ML-r2SCAN gives Ga8Al (I4/mmm) an elastic constant C33 of 80 GPa.